amorphous SiO2/HfO2 with an oxide layer of 75% Ba and 25% C by ML-r²SCAN (remark: a learned potential made the glass; this method failed a lab check; the HfO2 is largely crystalline) => threshold shift -1.29 V
Bi1 Gd1 Lu1 N3 O13 in P1̄ by ML-r2SCAN+rVV10 => mean electron mass 5 electron masses
K/GaN (0001) Schottky contact by ML-r2SCAN with HSE06 band edges (remark: this method failed a lab check) => electron barrier 0.0 eV
FeW23N48 in C222 by ML-r²SCAN => electronic permittivity by r2SCAN 9
Cu7 Zr2 (111̄) surface in C2/m by ML-r²SCAN => surface energy 1.9 J/m²
K2La8O8Te5 in I4/mmm by ML-r²SCAN => shear modulus 26 GPa
ordered Ga₀.₇₅In₀.₂₅N in Pm by ML-r2SCAN+rVV10 => mean lattice thermal conductivity with one isotope of each element at 300 K by the Boltzmann equation in r2SCAN 99 W/(m K)
N1 Se2 in C2/m by ML-r2SCAN+rVV10 => bulk modulus 13 GPa